LaSc2MgN [P4/mmm] was studied in ML-r²SCAN, where its R at λ = 550 nm equals 50.1 %. Within ML-r²SCAN, CuCr2Pt2 [P4/mbm] is found to have a R at λ = 550 nm of 57.3 %. Within ML-r²SCAN, Pd3CuBe12 [P4/mmm] is found to have a R at λ = 550 nm of 48.8 %. AgMoSr2 [R3m] was studied in ML-r²SCAN+rVV10, where its R at λ = 550 nm equals 52.6 %. PtZn2Sn4 [R-3m] was studied in ML-r²SCAN, where its R at λ = 550 nm equals 71.8 %. CuGe3In4Sr2 [P-4m2] was studied in ML-r²SCAN, where its R at λ = 550 nm equals 57.1 %. NNb4Si2 [Pbam] was studied in ML-r²SCAN, where its R at λ = 550 nm equals 52.8 %. Al5CaIr2 [Immm] was studied in ML-r²SCAN, where its R at λ = 550 nm equals 53.7 %. Within ML-r²SCAN, Hf3LaZn [I4mm] is found to have a R at λ = 550 nm of 56.2 %. Within ML-r²SCAN+rVV10, SrTiBi2 [R-3m] is found to have a R at λ = 550 nm of 36.6 %. Within ML-r²SCAN, AuSiZn [Pnma] is found to have a R at λ = 550 nm of 51.3 %. Ba2Ir6PdRuSc2Si2 [P31m] was studied in ML-r²SCAN+rVV10, where its R at λ = 550 nm equals 51.4 %. Ag8Au8Ba3CaSr3Zn [P3m1] was studied in ML-r²SCAN, where its R at λ = 550 nm equals 62.8 %. Within ML-r²SCAN, Au3In6Ni2Rh4Y2 [P-3m1] is found to have a R at λ = 550 nm of 52.1 %. Within ML-r²SCAN, Ag2Ca3Pd [P4/mmm] is found to have a R at λ = 550 nm of 70.4 %. HfAuAg [P4/nmm] was studied in ML-r²SCAN, where its R at λ = 550 nm equals 53.1 %. NRhTi3 [Pm-3m] was studied in ML-r²SCAN, where its R at λ = 550 nm equals 49.7 %. Within ML-r²SCAN, Al4HfNi2Zn [I4/mmm] is found to have a R at λ = 550 nm of 46.4 %. Within ML-r²SCAN, Ti6NbIr5 [Cmmm] is found to have a R at λ = 550 nm of 62.1 %. Within ML-r²SCAN, IrNi4ScSn3Sr3 [P-3m1] is found to have a R at λ = 550 nm of 47.3 %. Within ML-r²SCAN, Mn12Pd3Rh [P4/mmm] is found to have a R at λ = 550 nm of 52.6 %. BBi2Nb6 [P-62m] was studied in ML-r²SCAN, where its R at λ = 550 nm equals 53.4 %. MgNiSi4Zn2 [P4/mmm] was studied in ML-r²SCAN, where its R at λ = 550 nm equals 54.7 %. Within ML-r²SCAN, Ag6Ca3Cu3Y3Zn5 [I-4] is found to have a R at λ = 550 nm of 66.6 %.